Learned estimates of DFT results for materials that may not exist (not simulated directly)

ML-r2SCAN+rVV10 predicts that NaYS2(10-14) with a BaSrTi2O6(100) [perovskite (110)] overlayer (remark: this method failed a lab check) has a work of separation of 0.96 J/m².

ML-r2SCAN predicts that RbAgO2 (Pmmm) has a hole mass of 1.85 m_e.

ML-r2SCAN predicts that Ce2ZrSe5 (C2/m) (remark: without LO-TO splitting) has a highest zone-center phonon frequency of 235 cm-1.

ML-r2SCAN gives La2Mg2In3 (C2/m) a formation energy of -0.48 eV/atom.